Approximate values from a learned model (not first-principles results).

ML-DD-RSH-CAM run on Ba6SrZr(BO3)6 (R-3), O vacancy (remark: further charges may be stable) finished: acceptor ionization energy (0/-1) = 6.91 eV
ML-r2SCAN with HSE06 band edges run on Mg₃S₆Sb₅Se₆Y (No. 37), Mg self-interstitial (remark: further charges may be stable) finished: acceptor ionization energy (0/-1) = 1.71 eV
ML-HSE run on BeSb₂Sn (No. 122), Sn antisite on the Sb site (remark: further charges may be stable) finished: acceptor ionization energy (0/-1) = 0.09 eV
ML-r2SCAN with HSE06 band edges run on MgS (Fm-3m), P on S's site (remark: further charges may be stable) finished: acceptor ionization energy (0/-1) = 1.30 eV
ML-HSE run on K5Na3Mo4O16 (P1), interstitial H (remark: further charges may be stable) finished: acceptor ionization energy (0/-1) = 4.99 eV
ML-HSE run on HfZr3O8 (P1), P on O's site (remark: further charges may be stable) finished: acceptor ionization energy (0/-1) = 3.22 eV
ML-HSE run on AlInN₂ (No. 26), Mg atom occupying an In lattice site (remark: further charges may be stable) finished: acceptor ionization energy (0/-1) = 0.37 eV
ML-HSE run on AgZn2InSe4 (P21), Li on Zn's site (remark: further charges may be stable) finished: acceptor ionization energy (0/-1) = 0.05 eV
ML-r2SCAN with HSE06 band edges run on CeS₂ (No. 14), Y atom occupying a Ce lattice site (remark: further charges may be stable) finished: acceptor ionization energy (0/-1) = 0.11 eV
ML-HSE run on H₄K₂Mg (No. 139), Na atom occupying a K lattice site (remark: further charges may be stable) finished: acceptor ionization energy (0/-1) = 4.60 eV
ML-HSE run on BBr₂KO₃Zn₂ (No. 155), missing B atom (remark: further charges may be stable) finished: acceptor ionization energy (0/-1) = 2.28 eV
ML-DD-RSH-CAM run on HgMgSe₂ (No. 156), Li atom occupying a Mg lattice site (remark: further charges may be stable) finished: acceptor ionization energy (0/-1) = 0.15 eV
ML-HSE run on K9Li6Gd2Ga3O15 (C2/m), O vacancy (remark: further charges may be stable) finished: acceptor ionization energy (0/-1) = 4.93 eV
ML-HSE run on As₄Mg (No. 20), N atom occupying an As lattice site (remark: further charges may be stable) finished: acceptor ionization energy (0/-1) = 1.21 eV
ML-HSE run on Li3Ag3W2O6F6 (R-3), O on F's site (remark: further charges may be stable) finished: acceptor ionization energy (0/-1) = 0.94 eV
ML-DD-RSH-CAM run on BInN₁₀P₄Pr₂ (No. 2), Sn atom occupying an In lattice site (remark: further charges may be stable; 4f levels left out) finished: acceptor ionization energy (0/-1) = 2.90 eV
ML-r2SCAN with HSE06 band edges run on KLiPaTe₃ (No. 63), missing Pa atom (remark: further charges may be stable) finished: acceptor ionization energy (0/-1) = 0.88 eV
ML-r2SCAN with HSE06 band edges run on Bi4TeS5 (P21/m), N on S's site (remark: further charges may be stable) finished: acceptor ionization energy (0/-1) = 0.17 eV
ML-HSE run on YScO3 (Ibca), N on O's site (remark: further charges may be stable) finished: acceptor ionization energy (0/-1) = 2.34 eV
ML-r2SCAN+rVV10 with HSE06 band edges run on HgSe₃Zn₂ (No. 9), Li atom occupying a Hg lattice site (remark: further charges may be stable) finished: acceptor ionization energy (0/-1) = 0.01 eV
ML-DD-RSH-CAM run on W2SeS3 (Pm), As on Se's site (remark: further charges may be stable) finished: acceptor ionization energy (0/-1) = 0.05 eV
ML-HSE run on IPSrZn (No. 129), Zr atom occupying a Zn lattice site (remark: further charges may be stable) finished: acceptor ionization energy (0/-1) = 1.58 eV
ML-HSE run on Ga₅P₃Se₃ (No. 25), Mg atom occupying a Ga lattice site (remark: further charges may be stable) finished: acceptor ionization energy (0/-1) = 0.39 eV
ML-r2SCAN with HSE06 band edges run on Be₁₃HgS₁₅Se₄Zn₄ (No. 8), missing Se atom (remark: further charges may be stable) finished: acceptor ionization energy (0/-1) = 1.82 eV